Estimates, from a fitted model

# ML-estimated elastic constant C44 [gigapascals]; ML-estimated tensile modulus [gigapascals]; ML-estimated atomic volume Ω [Å^3]; ML-estimated formation enthalpy [eV/atom]; ML-estimated highest phonon frequency [cm⁻¹]
EuTi$_{0.88}$Nb$_{0.12}$O$_{3}$, 103 240 12.13 -3.43 640
K$_{0.94}$Cs$_{0.06}$F, 11.5 40 19.82 -2.94 210
ZrN2, 169 420 10.11 -1.27 880
SSb$_{2}$, 30.9 48 26.7 -0.18 250
HoNi2Cu2Ru, 60 170 14.30 -0.23 310
LuPdAl, 58 100 18.93 -0.89 300
YNi2B2Pd, 82 230 12.10 -0.57 610
YSn10.99Al1.01, 21.5 55 26.3 -0.19 200